ML-DFT (r2SCAN) predicts that the (10-11) surface of PdB3 (P63/mmc) has a γ$_{surf}$ of 1.25 J m⁻².
ML-DFT (r2SCAN) predicts that the (0001) surface of Tl3BiAs6Se12 (P-3) has a γ$_{surf}$ of 0.11 J m⁻².
ML-DFT (PBEsol) predicts that the (131) surface plane of orthorhombic Pr$_2$Fe$_2$Cu (Cmce) has a γ$_{surf}$ of 1.18 J m⁻².
ML-DFT (r2SCAN) predicts that the (11$\bar{2}$3) surface plane of rhombohedral Zn$_2$Al$_3$CrO$_8$ (R$\bar{3}$m) has a γ$_{surf}$ of 2.01 J m⁻².
ML-DFT (r2SCAN) gives the (100) surface plane of monoclinic SiO$_2$ (P2/c) a γ$_{surf}$ of 1.31 J m⁻².
ML-DFT (r2SCAN) gives the (10$\bar{1}$3) surface plane of hexagonal ordered V$_2$Ga$_{0.5}$Al$_{0.5}$N (P$\bar{6}$m2) a γ$_{surf}$ of 1.95 J m⁻².
ML-DFT (r2SCAN) gives the (001) surface plane of tetragonal Tb$_2$RhTe$_4$Sn$_2$ (I4/mmm) a γ$_{surf}$ of 0.21 J m⁻².
ML-DFT (r2SCAN) gives the (111) surface plane of L12 LuGa$_3$ a γ$_{surf}$ of 0.90 J m⁻².
ML-DFT (r2SCAN) gives the (1 1 0) Sr4AuN surface (I41/a, No. 88) a γ$_{surf}$ of 0.44 J m⁻².
ML-r2SCAN+rVV10 predicts that the (100) surface plane of tetragonal Pd$_2$Ru$_2$Pt$_3$Rh$_3$ (P4/mmm) has a γ$_{surf}$ of 2.70 J m⁻².
ML-DFT (r2SCAN) predicts that the (212) surface plane of tetragonal NiRuGa$_2$ (P4/mmm) has a γ$_{surf}$ of 1.74 J m⁻².
ML-r2SCAN+rVV10 gives the (110) surface plane of monoclinic Rb$_2$YNpTe$_4$ (P2/m) a γ$_{surf}$ of 0.47 J m⁻².
ML-DFT (r2SCAN) predicts that the (211) surface plane of cubic Ru$_2$VMg (Fm$\bar{3}$m) has a γ$_{surf}$ of 2.52 J m⁻².
ML-DFT (r2SCAN) gives the (010) surface plane of orthorhombic CaZnGe (Pnma) a γ$_{surf}$ of 1.03 J m⁻².
ML-DFT (PBEsol) gives the (1 1 0) ErRu2Pt surface (P4/mmm, No. 123) a γ$_{surf}$ of 2.00 J m⁻².
ML-r2SCAN+rVV10 gives the (301) surface plane of tetragonal Ni$_7$GaSb$_2$ (I4/mmm) a γ$_{surf}$ of 1.63 J m⁻².